Estimates, from a fitted model

# ML-estimated formation enthalpy [eV/atom]; ML-estimated thermal conductivity [W/(m K)]; ML-estimated average volume per atom [Å³ per atom]; ML-estimated bulk modulus [GPa]; ML-estimated Debye temperature [K]
As0.25Sb0.75Sc is -1.20, 15, 23.8, 68, 312
Cd2O6 is -0.53, 2.4, 12.77, 74, 315
Ho3Fe5O12 is -2.59, 5.4, 11.79, 163, 504
Hf2N2O is -2.47, 10, 12.50, 213, 403
Rb2Li4P2SO11 is -2.46, 1.3, 13.02, 45.1, 421
YRh3 is -0.52, 24, 16.57, 164, 297
Ca2V2Se7 (P21) is -1.15, 0.9, 23.4, 38.3, 208
LaO is -3.13, 43, 17.13, 129, 357
CeScCo2Si2Ge3 is -0.66, 10, 16.68, 114, 370
WSO5 is -1.70, 3.3, 14.21, 27.0, 271
Zr4N is -0.86, 16, 19.06, 127, 330
YbPrBe3Se6 is -1.43, 1.6, 20.9, 62, 267
Ru0.5Co0.5S1.95 is -0.58, 9, 14.64, 145, 478
Pb7F5 is -1.31, 13, 22.1, 49.2, 143
Ba5Zr2O11 is -3.19, 2.3, 16.92, 108, 356
BaTiBr6 is -1.80, 0.53, 31.3, 18.9, 148
Lu5Pb3 (P63/mcm) is -0.63, 4.3, 27.0, 65, 183
HgGeO3 is -1.33, 4.4, 12.46, 126, 286
Li4MgN2 is -0.58, 5.7, 10.77, 68, 727
Cu8.06Pd1.794Sn2.346Ge0.8 is -0.18, 42, 14.01, 124, 287
K3Ba2Sm3Ge2F24 is -3.67, 1.0, 15.04, 47.9, 290
BaH4SO6 is -1.75, 1.1, 11.44, 33.7, 292
SrN2O4 is -1.18, 2.0, 13.93, 34.4, 279
GeH2 is 0.15, 7.9, 14.25, 10.3, 241